# Learned estimates of DFT results for materials that may not exist (not first-principles results)

Calculations on β-Al1.5In0.5O3/β-Al0.5Ga1.5O3 on β-Y0.75In1.25O3(−201) with an ML model of a dielectric-dependent hybrid+SOC (remark: this method failed a lab check) yield a valence band offset (first layer relative to the second layer) of -0.25 eV.
With an ML model of a dielectric-dependent hybrid+SOC, we obtain for Ba<sub>0.5</sub>Sr<sub>0.5</sub>Zr<sub>0.25</sub>Ti<sub>0.75</sub>O<sub>3</sub>/NaNb<sub>0.75</sub>Sb<sub>0.25</sub>O<sub>3</sub> grown on PbZr<sub>0.5</sub>Ge<sub>0.5</sub>O<sub>3</sub>(001) (remark: this method failed a lab check) a valence band offset (first layer relative to the second layer) of 0.23 eV.
Calculations on lanthanum gallate/Ba<sub>0.5</sub>Pb<sub>0.5</sub>TiO<sub>3</sub> grown on K<sub>0.5</sub>Ag<sub>0.5</sub>NbO<sub>3</sub>(001) with an ML model of a dielectric-dependent hybrid+SOC (remark: this method failed a lab check) yield a valence band offset (first layer relative to the second layer) of -0.90 eV.
With an ML model of a dielectric-dependent hybrid+SOC, we obtain for strontium zirconate/LaGa<sub>0.25</sub>Sc<sub>0.75</sub>O<sub>3</sub> grown on LaIn<sub>0.25</sub>Y<sub>0.75</sub>O<sub>3</sub>(001) (remark: this method failed a lab check) a valence band offset (first layer relative to the second layer) of -0.51 eV.